However they are worded, all statements below give machine-learned estimates of the named method's results, not calculations or measurements. Some random noise has been added.

Using estimated r²SCAN, we find that the solute segregation energy (energy with the dopant at its preferred interface site less that with it in the semiconductor) for antimony substituting for Si at the interface that Si (110) forms with HfZn<sub>2</sub> (relaxed from COD 7221109) (remark: an idealized interface) is about -1.4 eV.
With the estimated r²SCAN functional, the interfacial dopant segregation energy for interstitial carbon sitting between the a-Sc<sub>2</sub>O<sub>3</sub> film and the Si<sub>3</sub>Ge (001) surface (remark: an idealized interface; a learned potential made the glass) works out to -1.6 eV.
Applied to the Nb$_{\mathrm{i}}$-Na$_{\mathrm{Si}}$ associate in zinc-blende SiGe (atomically ordered alloy), estimated HSE gives the E$_{b}$ (neutral defects, positive if bound) as about 2.2 eV.
If you need the trap binding energy (last interstitial only, all species neutral, positive if trapped) for the complex formed when an interstitial molybdenum atom joins the dopant-decorated vacancy Si4V in diamond-cubic germanium (Fd3̄m), estimated HSE gives 3.8 eV.
Within estimated HSE, the binding energy (positive if they attract) (between neutral defects) for the Ta-B pair (Ta_Ga–B_In) in InGaZnO4 (P2/m, an ordered alloy) comes to about 0.4 eV.
According to estimated r²SCAN, the minimum segregation energy (interface minus semiconductor interior, at the most favourable site) for the YGe/Si (111) heterointerface hosting substitutional gallium on the Si site (remark: an idealized interface) equals about -1.0 eV.
Result for a single carbon atom replacing Mo paired with an extra molybdenum atom on the monolayer at nearest-neighbour distance in 1L-MoSe<sub>2</sub>, estimated HSE level, pair binding energy (energy of the isolated neutral defects minus that of the neutral pair): 5.7 eV.
[estimated r²SCAN] The dopant segregation energy (best interface site relative to the semiconductor interior, negative if the interface is preferred) for the Y/Ge (111) heterointerface hosting a single sulfur interstitial (remark: an idealized interface) is -4.5 eV.
The short answer is that the estimated r²SCAN film-substrate work of separation (including relaxation, with the impurity remaining on the surface where it is more stable) for the interface between Pd (001) and baddeleyite-structured ZrO<sub>2</sub> (-111) containing 1.1e15 fluorine atoms per square centimetre (remark: not checked against measurements) is about 1.4 J/m^2.
If you need the minimum segregation energy (interface minus semiconductor interior, at the most favourable site) for the B_i defect at the boundary between Si (001) and a film of YIr (remark: an idealized interface), estimated r²SCAN gives about -3.9 eV.
What does estimated HSE give for the binding energy (positive if they attract) (between neutral defects) of the B–Pt complex (B_i–Pt_i) in fluorite CaF2? 4.0 eV.
[estimated r²SCAN] The segregation energy (best interface site versus semiconductor bulk, negative values favour pile-up) for the Au/SiGe (110) interface with beryllium at a site normally held by Si (remark: an idealized interface) is -0.7 eV.
The predicted sequential binding energy (energy with which the preformed neutral cluster holds one further neutral interstitial) for the iron interstitial bound to the Zn3V cluster in α-germanium, using estimated HSE, is 1.8 eV.
The Eb for neutral pair from neutral constituents (isolated defects minus complex) for boron at the germanium position paired with interstitial aluminum (B_Ge–Al_i) in zinc-blende Si0.5Ge0.5 (F-43m, chemically ordered alloy), according to estimated HSE, is 1.3 eV.
For an extra chlorine atom between lattice sites at the buried interface of ZrW<sub>2</sub>-covered Si (111) (remark: an idealized interface), estimated r²SCAN gives the interface segregation energy as -2.9 eV.
Applied to the vacancy-dopant cluster Te2V in diamond-cubic germanium (Fd-3m, cubic) after capturing the Co_i defect, estimated HSE gives the sequential binding energy (energy with which the preformed neutral cluster holds one further neutral interstitial) as 2.8 eV.
Note that the estimated r²SCAN dopant segregation energy (positive if the dopant prefers the semiconductor interior to every interface site) for NbB<sub>2</sub> on Ge (001) with the titanium interstitial at the interface (remark: an idealized interface) is -3.1 eV.
This section concerns the C<sub>49</sub>-TiSi<sub>2</sub> (C49)/SiGe (110) interface with interstitial copper (remark: an idealized interface), whose segregation energy (energy change on moving the dopant from inside the semiconductor to its most stable interface site) in estimated r²SCAN is about -1.4 eV.
